glassy Co0.6Ti0.29Si0.06B0.05 was studied in ML-r2SCAN (remark: a learned potential made the glass), where its ΔE_f equals -0.18 eV per atom. Within ML-r2SCAN+rVV10, Si0.58Y0.32Ti0.1O1.84 glass (remark: a learned potential made the glass) is found to have a Young modulus of 84 GPa. The (111) surface of Mg2Pd5Al [Pbam, no. 55] was studied in ML-r2SCAN+rVV10, where its E_surf equals 1.87 J m⁻². Within ML-r2SCAN with HSE06's shift, Se0.66Nb0.24Te0.1 glass (remark: a learned potential made the glass; this method failed a lab check) is found to have a predicted optical band gap (Tauc) of 1.36 eV. Within ML-HSE06 on a learned potential's paths, migration of the chromium interstitial in Na2Cr2SiS6 [C2/m, no. 12] (ion charge: 1, path: the easiest) is found to have a migration energy ΔE_m of 1.22 eV. Within ML-r2SCAN+rVV10, the (010) surface of KTb2CuS4 [Cmcm] is found to have an E_surf of 0.59 J m⁻². the AuIn2/Si(100) metal-semiconductor junction was studied in ML-r2SCAN with HSE06 band edges (remark: this method failed a lab check), where its electron barrier height equals 0.67 eV. C2/m Nb2Se(001) on P2/c ScTaO4(010) was studied in ML-r2SCAN+rVV10 (remark: this method failed a lab check), where its separation work equals 0.80 J m⁻².